Estimates from a network trained on simulations for possibly hypothetical materials (not calculations).

1. CuNb<sub>3</sub>Te (Cmcm, no. 63): ML-r2SCAN 12 component of the elastic stiffness tensor in Voigt notation 126 GPa
2. Ta<sub>2</sub>TiW<sub>8</sub> (C2/m, no. 12): ML-r2SCAN plasmonic FOM (−Re ε/Im ε) at 633 nm 0.07